Surrogate-model predictions

crystal & symmetry & system & theory & remark & result \\
\hline
monoclinic ZrO2 & P21/c & C on Zr's site next to W on Zr's site & estimated HSE06 & shallow levels aren't counted & ε(0/-1) − E_V 4.02 eV \\
HfO2 & Pca21 & hydrogen atom at an interstitial site beside rhenium substituting for hafnium & ML-predicted HSE06 & - & binding energy (positive if they attract) (Re_Hf(+1) + H_i(-1) → Re_Hf–H_i(0)) 0.65 eV \\